Rough figures, taken from calculations and perturbed at random

BAs, interstitially diffusing Ta with charge 0, zinc-blende, unpaired electrons: 1 by approximate r2SCAN → long-range migration barrier (in all three dimensions) 3.18 eV
SiC [F-43m], Ga on Si moving with a neighbouring V_Si in charge state -2, 3C, unpaired electrons: 3 by approximate r2SCAN (remark: The lowest form has the vacancy as far from the guest as the definition allows, so they may repel, and be kept together only by the definition; If the spin changes on the way, to 1 unpaired electrons, the barrier in r2SCAN could be as low as 3.69 eV; If the spin changes on the way, to 1 unpaired electrons, the barrier in HSE06 could be as low as 3.60 eV) → hopping barrier for long-range diffusion (in all three dimensions) 3.75 eV
β-Ga2O3 [C2/m], 1NN complex of one Sn atom in place of a host Ga atom with H at an interstitial site by approximate HSE06 → +2/0 thermodynamic level (from VBM) 4.64 eV
HfZrO4 [Pc], La on Zr's site next to Y on Zr's site, an ordered alloy by approximate HSE06 → binding energy when E_F lies at the conduction band's bottom -0.38 eV
beta-Si3N4, Hf on Si's site next to a vacancy of Si by approximate HSE06 (remark: the host may rearrange around Hf_Si–v_Si(-2); Hf_Si–v_Si(-4) may not be converged; Hf_Si–v_Si can rearrange into a lower defect) → ε(-2/-4) referenced to the valence band edge 3.53 eV
wurtzite GaN [P63mc], P on N's site next to interstitial H by approximate HSE06 → association energy for P_N(0) + H_i(+1) → P_N–H_i(+1) -0.66 eV
InGaZnO4 [P2/m], Ga_Zn-V_In complex, an ordered alloy by approximate HSE06 (remark: Ga_Zn–v_In can rearrange into a lower defect) → binding energy (positive if they attract) (Fermi level at the conduction band's bottom) 0.49 eV
MgO [Fm-3m], single F atom replacing O and Na at a site normally held by Mg on neighbouring sites by approximate HSE06 → binding energy for all-neutral constituents 7.12 eV
monoclinic ZrO2, H_i-H_i complex by approximate HSE06 → ε(0/-2) referenced to the valence band edge 4.8 eV
wurtzite AlN, O_N-Zr_Al pair by approximate HSE06 → binding energy (positive if they attract) (O_N(+1) + Zr_Al(-1) → O_N–Zr_Al(0)) 1.06 eV
BN, interstitial Zn atoms in the +2 charge state, zinc-blende by approximate HSE06 → rate-limiting migration barrier (in all three dimensions) 1.78 eV
HfO2 [Pca21], Ta atom at an interstitial site in charge state +2, polar orthorhombic, unpaired electrons: 1 by approximate r2SCAN (remark: r2SCAN's barrier changed by +0.33 eV from the smaller supercell to the larger, so it may not be converged in the cell's size) → migration enthalpy (along [0 0 1]) 2.49 eV
silicon, Sn_Si-Te_Si pair by approximate HSE06 → binding energy of the neutral pair -0.2 eV
zinc-blende GaP, Cd on Ga's site next to N on P's site by approximate HSE06 → binding energy associated with Cd_Ga(-1) + N_P(0) → Cd_Ga–N_P(-1) 0.23 eV
α-Al2O3, substitutional Ge on the Al site directly beside the H interstitial by approximate HSE06 → binding energy when E_F lies at the valence band's top -0.61 eV
zinc-blende ZnSe [F-43m], V_Zn-H_i complex by approximate HSE06 (remark: the host may rearrange around v_Zn–H_i(+1)) → position of the +1/-1 level above the VBM 0.15 eV
hafnon (HfSiO4), nearest-neighbor pair of Ti in place of one Hf atom and substitutional B on the Si sublattice by approximate HSE06 (remark: the host may rearrange around B_Si–Ti_Hf(+1)) → thermodynamic charge transition level (+1/0) from the valence band 0.48 eV
bulk 2H-MoS2, Cl in place of one S atom by approximate HSE06 → +1/0 level, VBM-referenced 0.7 eV
cubic Sc2O3 [Ia-3], single O vacancy directly beside one N atom in place of a host O atom by approximate HSE06 → energy released by the reaction N_O(-1) + v_O(+1) → N_O–v_O(0) 0.43 eV
TaC [Fm-3m], O in interstitial configuration, rock-salt by approximate r2SCAN → migration barrier (in all three dimensions) 0.96 eV
zinc-blende GaAs [F-43m], V_As defect directly beside substitutional Be on the Ga site by approximate HSE06 (remark: the host may rearrange around Be_Ga–v_As(-2); v_As can rearrange into a lower defect) → equilibrium binding energy at the conduction band's bottom 0.44 eV
antiferrodistortive SrTiO3, Sc occupying one Ti site as a nearest neighbour of Sc occupying one Ti site by approximate HSE06 (remark: sensitive to the host's soft mode; the perfect host can distort, which the reference lacks) → complex binding energy with E_F at mid-gap -0.48 eV
rhombohedral LaAlO3 [R-3c], nearest-neighbor pair of a H_i interstitial and a vacancy on the Al site by approximate HSE06 (remark: the host may rearrange around v_Al–H_i(+1); the host may rearrange around v_Al–H_i(0)) → transition level above valence band (+1/0) 0.86 eV
sinoite (Si2N2O), B_Si-P_Si pair by approximate HSE06 → 0/-2 level below the conduction band minimum 0.94 eV
wurtzite ZnO [P63mc], Na substituting for Zn immediately neighbouring the Zn monovacancy by approximate HSE06 → location of ε(-2/-3) above the valence band edge 2.34 eV
bixbyite In2O3, one W atom in place of a host In atom immediately neighbouring Al at a site normally held by In by approximate HSE06 → charge-neutral pair binding energy 0.21 eV
rutile GeO2, As in place of one Ge atom paired with a V_O vacancy by approximate HSE06 → complex binding energy with E_F at the valence band's top -0.91 eV
AlAs [F-43m], Ga interstitial carrying total charge +1, zinc-blende by approximate HSE06 → rate-limiting migration barrier (in all three dimensions) 1.58 eV
CoSi2 [Fm-3m], Ru(Co) diffusing via V(Co), fluorite-type by approximate r2SCAN → hopping barrier for long-range diffusion (in all three dimensions) 2.26 eV
zircon, ZrSiO4, complex of an empty Si lattice site and one P atom in place of a host Si atom at nearest-neighbour separation by approximate HSE06 (remark: the host may rearrange around P_Si–v_Si(+2); P_Si–v_Si(+1) can rearrange into a lower defect; the host may rearrange around P_Si–v_Si(+1); P_Si–v_Si can rearrange into a lower defect; a lower state of P_Si–v_Si(+2) may be missing) → (+2/+1) level measured from the valence band maximum 1.34 eV
hexagonal La2O3, 1NN complex of one N atom in place of a host O atom with the Hf_La substitutional defect by approximate HSE06 → binding energy (positive if they attract) (Hf_La(-1) + N_O(-1) → Hf_La–N_O(-2)) 0.62 eV
Y2O3 [Ia-3], Fe(i) carrying total charge 0, bixbyite, unpaired electrons: 2 by approximate r2SCAN → kinetic barrier to long-range diffusion (in all three dimensions) 1.27 eV